Estimates for ideal, clean interfaces

Pm-3m ErMg(110) on Fd-3m HfW2(100) by ML-estimated r2SCAN+rVV10 => work of separation 3.6 J/m²
film of Pm-3m Fe4N(110) on I4_1/amd ScVO4(101) by ML-estimated r2SCAN+rVV10 (remark: this method failed a lab check: work of separation) => work of separation 1.8 J/m²